# A fitted model's guesses for possibly hypothetical materials (not first-principles results)

Crystal & Space group & System & Functional & Remark & Result \\
\hline
Hf₂Th₂CuB₁₁C & Pbam & - & ML-DFT (r2SCAN) & without LO-TO splitting & highest zone-center phonon frequency 1129 cm⁻¹ \\
La₃MgN & Cmmm & - & ML-DFT (r2SCAN) & - & resistivity at 300 K 112 μΩ cm \\
Mg₂InB₂ & P6₃/mmc & Mg_B + B_Mg antisite pair, charge: 0 & ML-DFT (r2SCAN) & - & energy to exchange two nearby atoms 3.0 eV \\
scandium trihydroxide & P6₃/m & - & ML-DFT (r2SCAN) & - & electronic permittivity 3.3 \\
LaRh₃Si₂ & Imma & (011) slab & ML-DFT (r2SCAN) & - & work function 3.6 eV \\
TiIr on AlGaAs2(001) & - & - & ML-r2SCAN with HSE06 band edges & this method failed a lab check & electron barrier 0.8 eV \\
a-In₂₀.₉Zn₁₅.₁Zr₅.₉O₅₈.₂ & - & - & ML-r2SCAN+rVV10 & a learned potential made the glass & formation energy -2.0 eV/atom \\
Ca₆Sn₂O & Fm3̄m & Gaᵢ & an ML model of the study of a defect (r2SCAN, against HSE06's band edges) & further charges may be stable & defect's formation energy in mid-gap, under the growth that favours it 3.1 eV \\
Hg0.1875Mg0.8125Te/MgSe0.0625Te0.9375 on CdTe(001) & - & - & ML-HSE06+SOC & this method failed a lab check & hole barrier from the first layer into the second 0.2 eV \\
YMg11Au & C2/m & - & ML-DFT (r2SCAN) & - & plasma frequency 4.5 eV \\
monolayer WS2 on RhTe2 & - & - & ML-r2SCAN+rVV10 & - & unrelaxed work of separation 0.3 J/m² \\
GeAs₂Se₄ & Pnma & - & ML-r2SCAN+rVV10 & - & hole mass 0.7 m_e \\
Sc3SiN2 & P63/mmc & (10-12) surface & ML-DFT (PBEsol) & - & work function 3.2 eV \\
Nd₃NSe₃ & Pnma & - & ML-DFT (r2SCAN) & - & bulk modulus 55 GPa \\
ZnYSe₂S & C2/m & at 300 K & ML-r2SCAN+rVV10 & - & isotopically pure lattice thermal conductivity 2.6 W/(m K) \\
MgBe3Te4 & P63mc & - & ML-r2SCAN+rVV10 & - & shear modulus 30 GPa \\
CdS–MgTe heterointerface, pseudomorphic on Zn₀.₁₂₅Cd₀.₈₇₅Te(001) & - & - & ML-HSE06+SOC & this method failed a lab check & hole barrier from the first layer into the second -0.2 eV \\
CaZnF4 & I41/a & at 300 K & ML-DFT (r2SCAN) & - & isotopically pure lattice thermal conductivity 2.2 W/(m K) \\
Sn & I41/amd & dilute Ir solute & ML-DFT (r2SCAN) & - & heat of solution from its element 0.2 eV \\
In₀.₃₇₅Ga₀.₆₂₅As–InP heterointerface, pseudomorphic on Al₀.₁₈₇₅Ga₀.₈₁₂₅Sb(001) & - & - & ML-HSE06+SOC & this method failed a lab check & electron barrier from the first layer into the second 0.4 eV \\
Cs3TlCe2Te6 & C2/m & temperature: 300 & ML-r2SCAN+rVV10 & - & mean lattice thermal conductivity with one isotope of each element at 300 K by the Boltzmann equation in r2SCAN 0.7 W/(m K) \\
TiBi2P3O12 & Pnma & - & ML-r2SCAN+rVV10 & - & shear modulus 44 GPa \\
LaRu2 on diamond(111) & - & - & ML-r2SCAN with HSE06 band edges & this method failed a lab check & electron barrier 4.0 eV \\
KAgSb₂F₁₀ & P4₂/nmc & (210) slab, from the bulk band edges & ML-DFT (r2SCAN) & - & ionization potential 7.0 eV \\